Estimated by a model fitted to DFT

PdGa (111) [P2$_{1}$3] covered by Sc$_{2}$C (0001) [P$\bar{3}$m1]
functional: surrogate r2SCAN+rVV10
work of separation: 3.37 J/m²

NaLuS$_{2}$ (10$\bar{1}$4) [R$\bar{3}$m] covered by BiI$_{3}$ (01$\bar{1}$2) [R$\bar{3}$]
functional: surrogate r2SCAN+rVV10
work of separation: 0.44 J/m²

PdF$_{4}$ (110) [Fdd2] covered by Pd (110) [Fm$\bar{3}$m]
functional: surrogate r2SCAN+rVV10
remark: this method failed a lab check: work of separation
work of separation: 2.14 J/m²

YSi (111) [Cmcm] covered by TaAs$_{2}$ (20$\bar{1}$) [C2/m]
functional: surrogate r2SCAN+rVV10
work of separation: 2.29 J/m²

Ru$_{2}$Si (001) [Pnma] covered by HoAs (100) [Fm$\bar{3}$m]
functional: surrogate r2SCAN+rVV10
work of separation: 2.36 J/m²

HoRh (110) [Pm$\bar{3}$m] covered by YSi (111) [Cmcm]
functional: surrogate r2SCAN+rVV10
work of separation: 2.55 J/m²

B$_{13}$C$_{2}$ (01$\bar{1}$2) [R$\bar{3}$m] covered by WC (11$\bar{2}$0) [P$\bar{6}$m2]
functional: surrogate r2SCAN+rVV10
work of separation: 5.32 J/m²

Lu$_{2}$Si$_{2}$O$_{7}$ (010) [C2/m] covered by Ni$_{2}$Si (001) [Pnma]
functional: surrogate r2SCAN+rVV10
remark: this method failed a lab check: work of separation
work of separation: 1.38 J/m²

C-ended Ti$_{3}$AlC (111)–Sr (001) interface
functional: surrogate r2SCAN+rVV10
remark: this method has passed no lab check, and failed one on pairs that react
work of separation: 2.19 J/m²

Re-ended ReB$_{2}$ (0001)–Ir (001) interface
functional: surrogate r2SCAN+rVV10
remark: this method has passed no lab check, and failed one on pairs that react
work of separation: 6.18 J/m²

BaWO$_{4}$ (001) [I4$_{1}$/a] covered by Pt (100) [Fm$\bar{3}$m]
functional: surrogate r2SCAN+rVV10
remark: this method failed a lab check: work of separation
work of separation: 0.84 J/m²

RuSi (110) [P2$_{1}$3] covered by Co$_{2}$AlSi$_{2}$ (11$\bar{2}$0) [P$\bar{3}$m1]
functional: surrogate r2SCAN+rVV10
remark: this method failed a lab check: work of separation
work of separation: 3.99 J/m²